formula; space group; case; functional; remark; result
Y2SeS2; Ibca; -; ML-r²SCAN+rVV10; -; CBM effective mass 0.52 m_0
potassium thallium indium selenide (K2TlInSe4); No. 82; antisite In on the K sublattice (In_K); ML-r²SCAN+rVV10 with HSE06 band edges; further charges may be stable; (-/0) thermodynamic transition level above the valence band edge 1.69 eV
Cr(OH)F; No. 19; -; ML-r²SCAN+U; -; CBM effective mass 5.9 m_0
TlY5B10O24; No. 4; -; ML-HSE06+D3; -; formation enthalpy -2.90 eV atom⁻¹
Rb2LiIn10As8P3; No. 72; -; ML-r²SCAN+rVV10, quasi-harmonic to first order; -; mean linear thermal expansion coefficient at 300 K from r2SCAN 10.1 ppm/K
amorphous Te0.64S0.36; -; -; ML-r²SCAN+rVV10; a learned potential made the glass; energy of formation ΔEf 0.13 eV atom⁻¹
Al0.0625Ga0.9375As0.9375Sb0.0625–AlGaAs (Al content 68.75%) heterointerface, pseudomorphic on GaAs(001); -; -; ML-HSE06 + SOC; this method failed a lab check; valence band step from Al0.6875Ga0.3125As to Al0.0625Ga0.9375As0.9375Sb0.0625 0.48 eV
KSb5As3Se9(101) slab; No. 4; from the bulk band edges; ML-r²SCAN+rVV10; -; ionization potential (IP) 5.16 eV
Ge4TePt6Se7; C2/m; -; ML-DFT-r2SCAN; -; formation enthalpy -0.44 eV atom⁻¹
cobalt carbide (Co4C3); No. 15; neutral missing C atom (v_C), C-rich; ML-DFT-r2SCAN; -; energy of formation -0.17 eV
amorphous Zr0.7Co0.15W0.1Cu0.05; -; -; ML-DFT-r2SCAN; a learned potential made the glass; energy of formation ΔEf 0.06 eV atom⁻¹
Nb0.9Si0.1O2.45 in contact with SiGe; -; -; ML-r²SCAN with hybrid band edges; "a learned potential made the glass; this method failed a lab check"; electron injection barrier 0.45 eV